Estimated by a model fitted to DFT

formula; system; functional; remark; (+/0) defect level above the top of the valence band [eV]
sinoite (Si₂N₂O); fluorine–potassium defect pair (F_{O}–K_{Si}); ML-HSE06; shallow levels aren't counted; 0.8
zircon-type ZrSiO₄; barium–copper defect pair (Ba_{Zr}–Cuᵢ); surrogate HSE06; shallow levels aren't counted; 1.14